ML-r²SCAN gives the (118) surface of Hf2Ni3 in I4/mmm an E$_{vac}$ − E$_{F}$ of 3.94 eV.

ML-r²SCAN gives triclinic Mg$_{3}$Sc$_{2}$Cu$_{3}$P$_{5}$ in P1 (at 300 K) an isotopically pure lattice thermal conductivity of 2.24 W/(m K).